This thesis concerns In4Sn3S12, which has an ML-estimated static dielectric constant of 11.3. A: Br₄GeO₄Pb₄ has an ML-estimated static dielectric constant of 30.8. The ML-estimated static dielectric constant ε_s of Ta₀.₀₄InLa₀.₀₃₆Ba₂Nb₀.₉₆O₆.₀₅ [Fm3̄m] has a value of 30.6. The ML-estimated static dielectric constant of Na₀.₁₆Li₁.₈₄MgTiO₄ (room temperature) is 11.4.